Properties predicted by machine learning for real and hypothetical materials (not first-principles results)

Q: What does ML-HSE06 + SOC give for the AlSb/In0.125Ga0.875As0.4375Sb0.5625 heterojunction on ZnSe(001) (remark: this method failed a lab check)?
A: The VBO (AlSb relative to In0.125Ga0.875As0.4375Sb0.5625) is -0.08 eV.

Task: estimate the ML-HSE06 + SOC result for the Al0.8125Ga0.1875As/Al0.875Ga0.125As0.6875Sb0.3125 heterojunction on GaAs(001) (remark: this method failed a lab check).
Answer: VBO (Al0.8125Ga0.1875As relative to Al0.875Ga0.125As0.6875Sb0.3125) -0.58 eV